Si8H7CuFNO in Cc by ML-r2SCAN+rVV10 shifted to the HSE06 gap → zero-frequency electronic refractive index 2.23
C40H26Na2O8 in C2/c by ML-r2SCAN+rVV10 shifted to the HSE06 gap → zero-frequency electronic refractive index 1.85
SrGa2Se4 in Cc by ML-r2SCAN shifted to the HSE06 gap → zero-frequency electronic refractive index 2.43
TlPaCl6 in P-31c by ML-r2SCAN+rVV10 shifted to the HSE06 gap → zero-frequency electronic refractive index 1.86